Calculated results with some random noise added

rutile GeO$_2$, aluminum incorporated on the germanium sublattice complexed with nitrogen incorporated on the oxygen sublattice (AlGe–NO) by approximate HSE06 → binding energy of the complex ((Al$_{\mathrm{Ge}}$-N$_{\mathrm{O}}$)$^{-2}$ formed from Al$_{\mathrm{Ge}}^{-1}$ + N$_{\mathrm{O}}^{-1}$, energy cost of separating the pair) -0.96 eV
4H-SiC (P63mc), Al on Si's site next to Al on Si's site by approximate HSE06 → ε(0/-1) − E$_v$ -0.01 eV
bixbyite In$_2$O$_3$ (Ia$\bar{3}$, #206), magnesium incorporated on the indium sublattice complexed with zirconium incorporated on the indium sublattice (MgIn–ZrIn) by approximate HSE06 → binding energy of the complex ((Mg$_{\mathrm{In}}$-Zr$_{\mathrm{In}}$)$^{+1}$ formed from Mg$_{\mathrm{In}}^{0}$ + Zr$_{\mathrm{In}}^{+1}$, energy cost of separating the pair) 0.39 eV
diamond-cubic Ge (Fd-3m), In on Ge's site next to S on Ge's site by approximate HSE06 → binding energy of the complex (E$_F$ at the VBM, energy cost of separating the pair) 1.36 eV
CdTe (F-43m), H migration by the interstitial mechanism, zinc-blende, charge +1 by approximate r²SCAN → 3D migration energy barrier E$_m$ 0.23 eV
wurtzite AlN, nitrogen vacancy complexed with a hydrogen interstitial (V$_{\mathrm{N}}$–H$_{\mathrm{i}}$) by approximate HSE06 → binding energy of the complex ((V$_{\mathrm{N}}$-H$_{\mathrm{i}}$)$^{0}$ formed from V$_{\mathrm{N}}^{+1}$ + H$_{\mathrm{i}}^{-1}$, energy cost of separating the pair) 1.26 eV
diamond cubic Si, substitutional boron complexed with a carbon interstitial (B$_{\mathrm{Si}}$–C$_{\mathrm{i}}$) by approximate HSE06 → E$_c$ − ε(+1/0) 1.39 eV
zinc-blende GaP (F-43m), Te on P's site next to a vacancy of P by approximate HSE06 (remark: Te_P–v_P can rearrange into a lower defect; v_P can rearrange into a lower defect) → binding energy of the complex (neutral defects, energy cost of separating the pair) 2.53 eV
monoclinic Ga$_2$O$_3$, lithium incorporated on the gallium sublattice complexed with nitrogen incorporated on the oxygen sublattice (LiGa–NO) by approximate HSE06 → E$_c$ − ε(+3/+2) 2.25 eV
InGaZnO$_4$ (P2/m, #10), fluorine incorporated on the oxygen sublattice complexed with a fluorine interstitial (F$_{\mathrm{O}}$–F$_{\mathrm{i}}$), modeled as an ordered alloy by approximate HSE06 → E$_c$ − ε(+2/+1) 2.85 eV
sinoite (Si$_2$N$_2$O), oxygen–silicon divacancy (VO–VSi) by approximate HSE06 (remark: the host may rearrange around v_Si(-2); v_Si can rearrange into a lower defect) → binding energy of the complex ((V$_{\mathrm{O}}$-V$_{\mathrm{Si}}$)$^{-2}$ formed from V$_{\mathrm{O}}^{0}$ + V$_{\mathrm{Si}}^{-2}$, energy cost of separating the pair) 2.78 eV
tungstenite (WS$_2$) (P6$_3$/mmc, #194), chlorine incorporated on the sulfur sublattice complexed with a tungsten vacancy (ClS–VW) by approximate HSE06 → E$_c$ − ε(-1/-2) 0.54 eV